According to ML-r2SCAN+rVV10, ML WSSe (S side down) on a Zn(0001) electrode has an unrelaxed separation energy per unit area of 0.4 J m-2.